Machine-learning estimates, not calculations

1. rutile-type RuO2 (110)/hexagonal LaZn5 (10-10): ML-estimated r2SCAN+rVV10 ideal work of separation (W_sep) 3.33 J/m²
2. Fm-3m PbSe(111) on I4/mmm OsAl2(101): ML-estimated r2SCAN+rVV10 ideal work of separation (W_sep) 1.81 J/m²
3. Pm-3m MgPd(111) on P213 PdGa(111): ML-estimated r2SCAN+rVV10 ideal work of separation (W_sep) 2.92 J/m²
4. interface between La (111) and β-YF3-structured YF3 (001): ML-estimated r2SCAN+rVV10 (remark: this method failed a lab check: a work of adhesion's change between two substrates) separation work 1.1 J/m²
5. Fm-3m Ir(100) on Pmmn Cu3Al(021): ML-estimated r2SCAN+rVV10 ideal work of separation (W_sep) 4.88 J/m²
6. cubic ScB12 (110)/rhombohedral SbI3 (01-12): ML-estimated r2SCAN+rVV10 (remark: this method failed a lab check: work of separation) ideal work of separation (W_sep) 1.31 J/m²
7. D03 LaMg3 (110)/cubic AlP (110): ML-estimated r2SCAN+rVV10 (remark: this method failed a lab check: work of separation) ideal work of separation (W_sep) 1.69 J/m²
8. interface between W (110) and orthorhombic perovskite-structured LaInO3 (001): ML-estimated r2SCAN+rVV10 (remark: this method failed a lab check: a work of adhesion's change between two substrates) separation work 2.75 J/m²
9. hexagonal CdS (11-20)/orthorhombic BaPdS2 (010): ML-estimated r2SCAN+rVV10 ideal work of separation (W_sep) 0.49 J/m²
10. orthorhombic ZrPtGe (001)/hexagonal Pm (0001): ML-estimated r2SCAN+rVV10 ideal work of separation (W_sep) 3.25 J/m²
11. trigonal CaO2H2 (0001)/rhombohedral NaBiO3 (0001): ML-estimated r2SCAN+rVV10 ideal work of separation (W_sep) 0.59 J/m²
12. cubic MgS (100)/layered perovskite Ca3Ti2O7 (100): ML-estimated r2SCAN+rVV10 ideal work of separation (W_sep) 1.63 J/m²